Estimates for ideal, clean interfaces

At the surrogate r2SCAN+rVV10 level, the orthorhombic ScGe2(021)/cubic K2Se(110) interface (remark: this method failed a lab check: work of separation) shows a work of separation of 0.6 J m-2.
At the surrogate r2SCAN+rVV10 level, Pt(111) on a LaOBr(001) substrate (remark: this method failed a lab check: a work of adhesion's change between two substrates) shows a work of separation of 0.6 J m-2.
At the surrogate r2SCAN+rVV10 level, Fd-3m LiZn(110) on Fd-3m LaNi2(110) shows a work of separation of 2.3 J m-2.
At the surrogate r2SCAN+rVV10 level, the cubic TbZn(100)/tetragonal TiAl(101) interface shows a work of separation of 3 J m-2.
According to surrogate r2SCAN+rVV10, the cubic Ag2O(110)/orthorhombic KNbO3(010) interface has a work of separation of 0.8 J m-2.
At the surrogate r2SCAN+rVV10 level, the tetragonal Sn(100)/rhombohedral Bi(0001) interface shows a work of separation of 0.5 J m-2.
According to surrogate r2SCAN+rVV10, the orthorhombic TaB(010)/cubic ThN(111) interface has a work of separation of 4 J m-2.
According to surrogate r2SCAN+rVV10, the cubic NbRh3(111)/cubic SrTiO3(100) interface (remark: this method failed a lab check: work of separation) has a work of separation of 1.9 J m-2.
At the surrogate r2SCAN+rVV10 level, Mg(0001) on TiSi(001) (FeB structure) (remark: this method has passed no lab check, and failed one on pairs that react) shows a work of separation of 1.7 J m-2.
At the surrogate r2SCAN+rVV10 level, P63/mmc Ta4AlC3(0001) on Pm-3n Nb3Sn(100) shows a work of separation of 4.3 J m-2.
At the surrogate r2SCAN+rVV10 level, I4/mmm Mn2Au(001) on P21/c TaON(11-1) (remark: this method failed a lab check: work of separation) shows a work of separation of 2.3 J m-2.
At the surrogate r2SCAN+rVV10 level, the cubic ScAl3(100)/tetragonal PbClF(001) interface (remark: this method failed a lab check: work of separation) shows a work of separation of 0.9 J m-2.
At the surrogate r2SCAN+rVV10 level, the cubic La2Hf2O7(110)/cubic CsH(110) interface shows a work of separation of 0.5 J m-2.
At the surrogate r2SCAN+rVV10 level, I4/mcm Mo5Si3(110) on Pm-3m TiRu(110) shows a work of separation of 4.5 J m-2.
According to surrogate r2SCAN+rVV10, the trigonal PtSe2(0001)/cubic SrHg(111) interface has a work of separation of 1.1 J m-2.
According to surrogate r2SCAN+rVV10, Pt3Sn(111) on Ta2O5(110) (B-type pentoxide structure) (remark: this method failed a lab check: a work of adhesion's change between two substrates) has a work of separation of 1 J m-2.
According to surrogate r2SCAN+rVV10, the trigonal BaMg2Sb2(10-11)/rhombohedral BiFeO3(11-20) interface has a work of separation of 1.3 J m-2.
At the surrogate r2SCAN+rVV10 level, P-3m1 Ta2C(01-11) on Pnma GdScO3(001) (remark: this method failed a lab check: work of separation) shows a work of separation of 2.2 J m-2.
According to surrogate r2SCAN+rVV10, Cmcm VB(010) on Imma Zn2SnO4(010) [spinel (110)] (remark: this method failed a lab check: work of separation) has a work of separation of 4.2 J m-2.
At the surrogate r2SCAN+rVV10 level, the cubic TbMg(100)/W(111) [Im-3m] interface shows a work of separation of 3.7 J m-2.
According to surrogate r2SCAN+rVV10, the orthorhombic InPO4(011)/orthorhombic InGaN2(010) [wurtzite (10-10)] interface has a work of separation of 1.6 J m-2.
According to surrogate r2SCAN+rVV10, Pb(111) on LaAlO3(11−20) (rhombohedral perovskite structure) (remark: this method failed a lab check: a work of adhesion's change between two substrates) has a work of separation of 0.5 J m-2.
According to surrogate r2SCAN+rVV10, P-3m1 HfTe2(0001) on Fm-3m K2PdCl6(111) (remark: this method failed a lab check: work of separation) has a work of separation of 0.3 J m-2.
According to surrogate r2SCAN+rVV10, the cubic RuAl(110)/cubic CaO(100) interface (remark: this method failed a lab check: work of separation) has a work of separation of 1.1 J m-2.